ML estimates for possibly hypothetical materials (not first-principles results):

[ML-r2SCAN] Ga2Si3O8 (P-1, #2): orientation-averaged linear expansion coefficient α(300 K) = 5.0 10⁻⁶/K
[ML-r2SCAN] Sr2HgO2Br2 (C2/m), (010) surface: surface energy γ = 0.41 J m⁻²
[ML-r2SCAN] In2AsS (P4/mmm, #123): shear modulus μ = 40.4 GPa
[ML-r²SCAN+rVV10] Hf0.44Zr0.34Ti0.22O2 glass (remark: a learned potential made the glass): formation energy E_f = -3.62 eV/atom